{"compound": "Pt2SbGa", "space_group": "I4/mmm", "method": "ML-DFT-r2SCAN", "C_abs/V of a small sphere in water (400–700 nm) [μm²/μm³]": 15}
{"compound": "MoP2 (molybdenum diphosphide)", "space_group": "C2/m", "method": "ML-DFT-r2SCAN", "C_abs/V of a small sphere in water (400–700 nm) [μm²/μm³]": 6.3}
{"compound": "GaZnCuMg2", "space_group": "P2_1/m", "method": "ML-DFT-r2SCAN", "C_abs/V of a small sphere in water (400–700 nm) [μm²/μm³]": 10}
{"compound": "Ni4Hf2Sr", "space_group": "P-42c", "method": "ML-DFT-r2SCAN", "C_abs/V of a small sphere in water (400–700 nm) [μm²/μm³]": 17}
{"compound": "AlMg11Y", "space_group": "C2/m", "method": "ML-DFT-r2SCAN", "C_abs/V of a small sphere in water (400–700 nm) [μm²/μm³]": 8.0}
{"compound": "BaIn4IrPt6", "space_group": "P4/mmm", "method": "ML-DFT-r2SCAN", "C_abs/V of a small sphere in water (400–700 nm) [μm²/μm³]": 19}
{"compound": "SnRhZr", "space_group": "P-62c", "method": "ML-DFT-r2SCAN", "C_abs/V of a small sphere in water (400–700 nm) [μm²/μm³]": 10}
{"compound": "Au2MgSr2", "space_group": "Immm", "method": "ML-DFT-r2SCAN", "C_abs/V of a small sphere in water (400–700 nm) [μm²/μm³]": 42}
{"compound": "Rh3Sn10Al2", "space_group": "P2_12_12_1", "method": "ML-DFT-r2SCAN", "C_abs/V of a small sphere in water (400–700 nm) [μm²/μm³]": 10}
{"compound": "Pt2Mg2Y", "space_group": "Cmc2_1", "method": "ML-DFT-r2SCAN", "C_abs/V of a small sphere in water (400–700 nm) [μm²/μm³]": 23}
{"compound": "SnTi2Cu3", "space_group": "Cmcm", "method": "ML-DFT-r2SCAN", "C_abs/V of a small sphere in water (400–700 nm) [μm²/μm³]": 15}
{"compound": "ZnCuNiZr", "space_group": "R3m", "method": "ML-DFT-r2SCAN", "C_abs/V of a small sphere in water (400–700 nm) [μm²/μm³]": 16}
{"compound": "ordered Hf0.5Zr0.5As", "space_group": "P-3m1", "method": "ML-DFT-r2SCAN", "C_abs/V of a small sphere in water (400–700 nm) [μm²/μm³]": 17}
{"compound": "Co2Ta2Sc", "space_group": "Cmcm", "method": "ML-DFT-r2SCAN", "C_abs/V of a small sphere in water (400–700 nm) [μm²/μm³]": 10}
{"compound": "Bi8La5Ac5Se2", "space_group": "Immm", "method": "ML-r2SCAN+rVV10", "C_abs/V of a small sphere in water (400–700 nm) [μm²/μm³]": 11}
{"compound": "SnFe5Ge", "space_group": "P4/nbm", "method": "ML-DFT-r2SCAN", "C_abs/V of a small sphere in water (400–700 nm) [μm²/μm³]": 18}
{"compound": "ordered Hf0.8Zr1.2N", "space_group": "P2_1/m", "method": "ML-DFT-r2SCAN", "C_abs/V of a small sphere in water (400–700 nm) [μm²/μm³]": 17}
{"compound": "MgPd5Sb2", "space_group": "Pmma", "method": "ML-DFT-r2SCAN", "C_abs/V of a small sphere in water (400–700 nm) [μm²/μm³]": 23}
{"compound": "Zn5Sc6Si", "space_group": "Cmmm", "method": "ML-DFT-r2SCAN", "C_abs/V of a small sphere in water (400–700 nm) [μm²/μm³]": 16}
{"compound": "Ga3Ir4Cr", "space_group": "P4/mmm", "method": "ML-DFT-r2SCAN", "C_abs/V of a small sphere in water (400–700 nm) [μm²/μm³]": 11}
{"compound": "Pt2RuNb3", "space_group": "R-3", "method": "ML-DFT-r2SCAN", "C_abs/V of a small sphere in water (400–700 nm) [μm²/μm³]": 10}
{"compound": "CuNi2Sc2", "space_group": "C2/c", "method": "ML-DFT-r2SCAN", "C_abs/V of a small sphere in water (400–700 nm) [μm²/μm³]": 16}
{"compound": "Pd9HfLa2", "space_group": "P4/mmm", "method": "ML-DFT-r2SCAN", "C_abs/V of a small sphere in water (400–700 nm) [μm²/μm³]": 8.2}
{"compound": "SnZn2Mn", "space_group": "I4/mmm", "method": "ML-DFT-r2SCAN", "C_abs/V of a small sphere in water (400–700 nm) [μm²/μm³]": 10}